Surrogate-model predictions

ML-HSE06 hybrid DFT predicts that a pair made of carbon incorporated on the oxygen sublattice and copper incorporated on the zinc sublattice in ZnO (remark: shallow levels aren't counted) has a (2+/+) level relative to the valence band maximum of 0.92 eV.
ML-HSE06 hybrid DFT gives a pair made of fluorine incorporated on the oxygen sublattice and selenium incorporated on the oxygen sublattice in quartz (SiO2) in P3221 an E_bind (> 0 is attractive) for F_{O}^{•} + Se_{O}^{×} -> (F_{O}–Se_{O})^{•} of 0.59 eV.
ML-predicted r2SCAN meta-GGA gives germanium interstitial migration in zinc-blende BAs (q=+4) a migration barrier of 2.75 eV.
estimated HSE06 hybrid DFT predicts that a pair made of magnesium incorporated on the aluminum sublattice and an iron interstitial defect in theta-Al2O3 has an E_bind (> 0 is attractive) for Mg_{Al}′ + Fe_{i}^{•••} -> (Mg_{Al}–Fe_{i})^{••} of 2.1 eV.
ML-predicted r2SCAN meta-GGA predicts that cobalt interstitial migration in monoclinic ZrO2 (q=+3) has a migration barrier of 3.19 eV.
ML-HSE06 hybrid DFT gives a pair made of aluminum incorporated on the boron sublattice and rhenium incorporated on the boron sublattice in BN in F-43m an E_bind (> 0 is attractive) for Al_{B}^{×} + Re_{B}^{••} -> (Al_{B}–Re_{B})^{••} of 0.03 eV.
surrogate r2SCAN meta-GGA predicts that barium interstitial migration in bulk 2H-WSe2 (q=+2) has a migration barrier of 1.61 eV.
ML-r2SCAN meta-GGA predicts that iodine interstitial migration in ZnSe (q=+1) has a migration barrier of 0.78 eV.
estimated HSE06 hybrid DFT predicts that Mn migration by the interstitial mechanism in GeO2 in P42/mnm (rutile, charge +1) has a migration barrier of 0.76 eV.
ML-r2SCAN meta-GGA predicts that iodine interstitial migration in rutile SnO2 (q=+3) has a migration barrier of 1.27 eV.
ML-HSE06 hybrid DFT gives a pair made of hafnium incorporated on the copper sublattice and a hydrogen interstitial defect in cuprite (Cu2O) (remark: shallow levels aren't counted) a (+/0) level relative to the valence band maximum of 0.65 eV.
ML-predicted r2SCAN meta-GGA predicts that diffusion of the Cl_{O}-V_{O} complex in bixbyite Sc2O3 (q=+1) has a migration barrier of 2.96 eV.
ML-predicted HSE06 hybrid DFT gives a pair made of scandium incorporated on the zirconium sublattice and a zirconium monovacancy in HfZrO4 in Pc (chemically ordered alloy) (remark: shallow levels aren't counted) a (2-/3-) level relative to the valence band maximum of 1.89 eV.
ML-estimated HSE06 hybrid DFT predicts that a pair made of fluorine incorporated on the arsenic sublattice and scandium incorporated on the gallium sublattice in GaAs has an E_bind (> 0 is attractive) for F_{As}^{×} + Sc_{Ga}^{×} -> (F_{As}–Sc_{Ga})^{×} of 0.91 eV.
ML-HSE06 hybrid DFT predicts that a pair made of gallium incorporated on the silicon sublattice and rhenium incorporated on the silicon sublattice in β-Si3N4 (remark: shallow levels aren't counted) has a (+/0) level relative to the valence band maximum of 1.55 eV.
ML-estimated HSE06 hybrid DFT predicts that cadmium interstitial migration in AlN (q=0) has a migration barrier of 0.46 eV.
surrogate r2SCAN meta-GGA predicts that diffusion of the Ge_{Ca}-V_{Ca} complex in fluorite-type CaF2 (q=-2) has a migration barrier of 1.75 eV.
ML-estimated HSE06 hybrid DFT predicts that a pair made of molybdenum incorporated on the zinc sublattice and a sulfur monovacancy in zinc-blende ZnS in F-43m has an E_bind (> 0 is attractive) for Mo_{Zn}^{•} + V_{S}^{×} -> (Mo_{Zn}–V_{S})^{•} of 0.91 eV.
estimated r2SCAN meta-GGA gives tungsten interstitial migration in orthorhombic Si2N2O (q=0) a migration barrier of 1.05 eV.
ML-HSE06 hybrid DFT gives a pair made of boron incorporated on the titanium sublattice and nitrogen incorporated on the oxygen sublattice in anatase TiO2 an E_bind (> 0 is attractive) for neutral pair from neutral constituents of 2.22 eV.
ML-HSE06 hybrid DFT gives a pair made of a nitrogen interstitial defect and a vanadium interstitial defect in Si (remark: shallow levels aren't counted) a (+/0) level relative to the valence band maximum of 0.7 eV.
surrogate HSE06 hybrid DFT predicts that a pair made of silver incorporated on the tungsten sublattice and aluminum incorporated on the tungsten sublattice in tungstenite (WS2) in P63/mmc (remark: shallow levels aren't counted) has a (-/2-) level's depth below the conduction band minimum of 0.89 eV.
estimated r2SCAN meta-GGA gives diffusion of the Cd_{Y}-V_{Y} complex in rhombohedral YOF (q=-4) a migration barrier of 2.76 eV.
estimated HSE06 hybrid DFT gives a pair made of iron incorporated on the indium sublattice and niobium incorporated on the indium sublattice in InP an E_bind (> 0 is attractive) for Fe_{In}′ + Nb_{In}^{×} -> (Fe_{In}–Nb_{In})′ of 0.1 eV.
surrogate HSE06 hybrid DFT gives a pair made of chlorine incorporated on the nitrogen sublattice and a nitrogen monovacancy in GaN an E_bind (> 0 is attractive) for Fermi energy at the valence band edge of -1.43 eV.
ML-r2SCAN meta-GGA predicts that S migration by the vacancy mechanism in TaC in Fm-3m (rock-salt, on C's site, paired with a vacancy of C) has a migration barrier of 3.71 eV.
estimated HSE06 hybrid DFT predicts that a pair made of molybdenum incorporated on the yttrium sublattice and niobium incorporated on the yttrium sublattice in cubic Y2O3 in Ia-3 (remark: shallow levels aren't counted) has a (3+/2+) level relative to the valence band maximum of 3.23 eV.
ML-predicted HSE06 hybrid DFT predicts that Pd on C's site next to interstitial vanadium (V, which isn't a vacancy) in C in Fd-3m has an E_bind (> 0 is attractive) for Pd_{C}^{×} + vanadium_{i}^{••} -> (Pd_{C}–vanadium_{i})^{••} of 2.18 eV.
estimated r2SCAN meta-GGA gives gold interstitial migration in Ge (q=+1) a migration barrier of 0.19 eV.
estimated HSE06 hybrid DFT predicts that Sb on Sr's site next to a vacancy of Sr in tetragonal SrTiO3 in I4/mcm (remark: shallow levels aren't counted) has a (-/3-) level relative to the valence band maximum of 3.3 eV.
ML-r2SCAN meta-GGA predicts that As migration by the vacancy mechanism in Nb in Im-3m (bcc, on Nb's site, paired with a vacancy of Nb) has a migration barrier of 1.08 eV.
estimated HSE06 hybrid DFT gives a pair made of lanthanum incorporated on the indium sublattice and an indium self-interstitial in CuAu-I ordered InGaAs2 in P-4m2 (chemically ordered alloy) an E_bind (> 0 is attractive) for La_{In}^{×} + In_{i}^{•} -> (La_{In}–In_{i})^{•} of 0.26 eV.